ML-r²SCAN+rVV10 with HSE06 band edges gives TiSe(10-10) (P6₃/mmc)/TlCl(100) (Pm-3m) (remark: this method failed a lab check) a Schottky barrier to the conduction band of 0.70 eV.